Approximate values from a learned model.

formula  symmetry  method  C11 [GPa]
CaYIn₂Zn  Imm2  ML-r2SCAN  95
Ca₅Rh₄Pt  C2/m  ML-r2SCAN  110
AgBiPd₃W₃  Pm  ML-r2SCAN  250
Ti₆Ga₂Ni  Pm  ML-r2SCAN  210
SrPtBi₂  Cmmm  ML-r2SCAN  88
PbCu₂SiS₄  P3₂21  ML-r2SCAN+rVV10 and r2SCAN  100
Y₃AgIn₅  P6̄2m  ML-r2SCAN  95
Hf₂Zr₄Ti  C2/m  ML-r2SCAN  149
MgNb₃S₆  P6₃22  ML-r2SCAN  198
Zn₅Ga₄Sr  P4/mmm  ML-r2SCAN  94
SbVTe₃  Pnma  ML-r2SCAN+U  52
Na₂SbAsO₆  P1  ML-r2SCAN  242
TaNb₂Co  P3̄1m  ML-r2SCAN  301
BaVWO₆  P312  ML-r2SCAN+U  217
WTa2In8  C2/m  ML-r2SCAN  159
Sr₄Ca₃Hg₂Pd₂Pt  P222₁  ML-r2SCAN  55